Estimates, from a fitted model

Columns: ML-estimated workfunction [electron volts]; ML-estimated maximum zone-centre phonon frequency [meV]
Ti0.1Si0.9Te4Nb2: 4.40, 50.4
Pt3FeGdO6: 4.92, 84.8
Ge0.3Ti0.7O2: 5.60, 106
R-3m PtCo0.9Sn0.1O2: 5.00, 89.7
SbH12S2Br3N6: 5.01, 371
ScHgSeIBr: 5.00, 37.1
OTeSn (Pnma, #62): 5.00, 68.5
Ga0.8Al0.2: 4.15, 35.6
NbAsTeS2 (R-3m, #166): 5.07, 51.6
B3S8: 5.12, 124
In9Mn2: 4.10, 25.5
La0.92Yb0.08B6: 2.73, 156
Ge3S5: 5.50, 53.6
P42/mnm Cr1.45Sb0.55O4: 5.84, 95.0
Hf1.04Mg0.318Mn0.742P0.9: 3.87, 50.2
NiAl3: 4.36, 49.0
CdMnO2: 4.57, 49.9
P0.99S0.01: 4.41, 63.3
Nd1.5Sr1.5Mn2O7: 4.02, 79.1
Bi1.7Sb0.3Te1.85Se1.15: 5.09, 19.7
Al4Zn2Cd3Te11: 5.25, 39.8
I4/mmm KAs2Ru2: 1.48, 38.7
Bi1.84Sb0.16Te1.85Se1.15: 5.09, 19.4
K2WSe3: 3.42, 38.4